Every entry in this file is a machine-learned estimate of what the listed functional would return, not a calculated or measured result. Some random noise has been added.

For the impurity-modified work of separation of MoC(10-10) (tungsten carbide structure) coated with NiAl(110), with C at 3/4 monolayer coverage at the boundary (remark: not checked against measurements), estimated r2SCAN yields about 2.4 J/m2.
The predicted film-substrate work of separation (including relaxation, with the impurity remaining on the surface where it is more stable) for Cr(110) on antifluorite-type Na2O(111) with H impurities at 1.1e15 cm⁻² where the two meet (remark: not checked against measurements), using estimated r2SCAN, is 0.5 J/m².
Q: What is the estimated r2SCAN+rVV10 relaxed work of adhesion for the TiN(001)/FeSi-type CoSi(110) interface with 6.5 atoms of N per square nanometre (remark: this method has passed no lab check, and failed one on pairs that react)? A: 1.7 J/m².
[estimated r2SCAN] The relaxed work of adhesion for Pd(001) in contact with W-ended CuAl2-type W2B(001) across an interface containing 1.3e15 O atoms per square centimetre (remark: not checked against measurements) is 0.84 J/m2.
For Cr(110) bonded to Si2N2O(010) (sinoite structure) with a sheet density of 9.3e14 N atoms per cm² in between (remark: not checked against measurements), the work of separation (relaxed, with the impurity staying on whichever surface gives the lower energy) at the estimated r2SCAN level of theory is about 1.56 J/m².
Estimated r2SCAN+rVV10 predicts the work of separation (relaxed separated slabs minus the joined interface, per unit area, with the impurity on its preferred side) for the Ni(111)/SnO2(100) (rutile structure) stack with a sheet density of 1.3e15 Mg atoms per cm² between the layers (remark: this method failed a lab check: a work of adhesion's change between two substrates) to be 2.6 J/m².
Our estimated r2SCAN estimate of the relaxed separation energy per unit area for the interface between Ag(001) and TiC(001) (rock salt structure) containing Cr at 0.89 monolayer coverage (remark: not checked against measurements) is 2.2 J/m2.
The entry for rock salt-type HfN(110) covered first with 2.8e14 atoms/cm² of Mg and then with Au(111) (remark: this method has passed no lab check, and failed one on pairs that react) records the estimated r2SCAN+rVV10 relaxed film-substrate work of separation as 3.0 J/m2.
For reference, the estimated r2SCAN relaxed film-substrate work of separation for CoSi2(111) (fluorite structure) coated with Sb(0001), with 4.6 atoms/nm² of Al at the boundary (remark: not checked against measurements) is 0.5 J/m2.
Our estimated r2SCAN+rVV10 estimate of the work of separation (relaxed, with the impurity staying on whichever surface gives the lower energy) for an overlayer of NiAl(110) on Li2O(110) (antifluorite structure) with Cl at an areal density of 4.5 nm^-2 at the buried interface (remark: this method failed a lab check: a work of adhesion's change between two substrates) is 0.56 J/m2.
Our estimated r2SCAN estimate of the interfacial work of separation for CoAl(110) on MoB2(01-12) (rhombohedral MoB2 structure) with 1.4e15 atoms/cm² of Cr where the two meet (remark: not checked against measurements) is about 3.6 J/m2.
With the estimated r2SCAN functional, the relaxed work of separation (cost per unit area of detaching the film, with the impurity on the more favourable face) for the interface between NiAl(110) and Y-ended aluminium diboride-type YB2(11-21) containing 9.1e14 atoms/cm² of Zr (remark: not checked against measurements) works out to 2.7 J/m².
For an interface holding S at a dose of 8.7e14 cm^-2 between Co(0001) and baddeleyite-type ZrO2(001) (remark: this method failed a lab check: a work of adhesion's change between two substrates), the interfacial work of separation at the estimated r2SCAN+rVV10 level of theory is 0.4 J/m².
Note that the estimated r2SCAN+rVV10 work of separation (relaxed separated slabs minus the joined interface, per unit area, with the impurity on its preferred side) for Au(001)/Fe2P-type Pd2Si(0001) with 2.8 atoms/nm² of F between film and substrate (remark: this method has passed no lab check, and failed one on pairs that react) is 1.5 J/m².
For RuAl(110) in contact with bixbyite-type In2O3(110) across an interface containing an amount of Cl equivalent to 0.42 ML (remark: not checked against measurements), the estimated r2SCAN relaxed work of separation (impurity left on the energetically preferred surface) is 0.2 J/m2.
If you need the separation energy per unit area (after relaxation, impurity kept on the side that minimizes the energy) for the Ru(0001)/delafossite-type PdCoO2(01-12) interface with 1.0e15 C atoms per square centimetre (remark: this method has passed no lab check, and failed one on pairs that react), estimated r2SCAN+rVV10 gives 2.96 J/m2.
For the Al(001)-on-corundum-type Al2O3(0001) interface carrying 0.58 ML of P (remark: not checked against measurements), estimated r2SCAN gives the work of separation (relaxed separated slabs minus the joined interface, per unit area, with the impurity on its preferred side) as 1.2 J/m2.
For the film-substrate work of separation (including relaxation, with the impurity remaining on the surface where it is more stable) for the TiAl(101)-on-Hf-ended SrHfO3(101) (orthorhombic perovskite structure) interface carrying C at a coverage of 0.90 ML (remark: not checked against measurements), the estimated r2SCAN value is 0.6 J/m2.
